Machine-learning estimates for materials that may not exist (not simulated directly)

1. tungsten(VI) dichloride dioxide (Cc, no. 9): ML-HSE06 electronic dielectric constant 3.93
2. Hg2ZnSe2S (Cmc21): ML-r2SCAN and r2SCAN+rVV10 electronic dielectric constant 9.2
3. Cu2CdSiSe3S (Cm, no. 8): ML-r²SCAN electronic dielectric constant 8.00
4. scandium niobate (C2/m, no. 12): ML-HSE06 electronic dielectric constant 4.01
5. Ca3La3PbSe3O6 (P21): ML-HSE06 electronic dielectric constant 5.38
6. Ba3SrNiO5 (P4/nmm, no. 129): ML-HSE06, on the structure from r2SCAN+U electronic dielectric constant 3.87
7. Al2Pb9Se4S11 (Cm, no. 8): ML-r²SCAN clamped-ion permittivity ε∞ computed with the r2SCAN functional 9.3
8. Ca2Ag4As3Ir3S10 (P63/mmc, no. 194): ML-r²SCAN electronic dielectric constant 10.0
9. ordered SnSe0.5S1.5 (Cm, no. 8): ML-HSE06 electronic dielectric constant 6.91
10. CdBe2Se3 (P31m, no. 157): ML-r²SCAN clamped-ion permittivity ε∞ computed with the r2SCAN functional 6.02
11. Li3Ca3Zn3P5 (Pcca): ML-HSEsol electronic dielectric constant 8.3
12. Li3Ca2Be2Ga3S10 (P21, no. 4): ML-r²SCAN clamped-ion permittivity ε∞ computed with the r2SCAN functional 4.72
13. Y3SiO7 (C2221, no. 20): ML-r2SCAN and HSE06 electronic dielectric constant 4.42
14. MgAl2TiN4 (Pmn21, no. 31): ML-r²SCAN clamped-ion permittivity ε∞ computed with the r2SCAN functional 5.09
15. tricadmium silicate (P4/nmm, no. 129): ML-r²SCAN clamped-ion permittivity ε∞ computed with the r2SCAN functional 4.06
16. Ag2MoO4 (Fd-3m): ML-HSE06 electronic dielectric constant 4.29